Machine-learning estimates, not calculations

When N(i)-N(i) in monoclinic HfO2 (P21/c) is calculated with ML-HSE06, the binding energy (> 0 is attractive) for N(i)× + N(i)× ⇌ (N(i)–N(i))× is 1.87 eV.